Surrogate-model predictions for known or invented materials (not calculations)

β-Ba₃Y(BO₃)₃, evaluated at temperature T = 300 K; ML-r2SCAN; lattice thermal conductivity κ_pure of isotopically pure material 1.58 W/(m·K)
PtAl2V2Te7 (space group P3m1), at 300 K; ML-r2SCAN; lattice thermal conductivity κ_pure of isotopically pure material 10.0 W/(m·K)